Estimates, from a fitted model

Columns: ML-estimated ionization energy [electronvolts]; ML-estimated enthalpy of formation from the elements [eV/atom]; ML-estimated incompressibility [GPa]
Cu3Bi0.98Cl0.02S3 | 4.98 -0.31 42.6
NiPTe3 | 5.19 -0.14 31.5
Ag3Ge6K2N6Na (P-31m) | 4.65 -0.08 61
NaO4Rb2V | 5.00 -2.34 37.5
Br3H3HgI2 | 6.78 -0.35 10.4
Cs3Sb2I2.25Br6.75 (P-3m1) | 5.97 -1.22 13.1
CaInMg2N3 | 4.24 -0.75 107
K2PRb | 1.94 -0.38 17.6
Nb9O32Os4Rb3 | 6.01 -2.32 98
Ca3Zn6CrAsP6 | 4.44 -0.74 68
Cl3GeH5Ni2Sn (Pm-3m) | 6.56 -0.46 28.8
Br2Te | 6.25 -0.32 13.2
BaNaCd3Sb3 | 3.90 -0.49 33.0
H0.95Zn0.46Ge1.54Al0.05N3 | 6.72 -0.31 115
GeTe0.2S0.8 | 5.17 -0.28 37.0
SnH5Te2I3C | 5.37 -0.14 10.6
Zn0.98Cd0.02Se (F-43m) | 6.61 -0.85 63
I2Se | 5.97 0.04 10.3
Sn0.99Pb0.01I2 | 5.74 -0.48 18.4
Br2Cl4PtRe | 6.73 -0.60 17.2
AlS1.2Se0.8 | 6.50 -1.01 26.9
CCuSSn (R3m) | 5.07 0.03 58
CuTe2V | 5.27 -0.36 53
CdH2C2BrB3 | 6.04 -0.20 36.0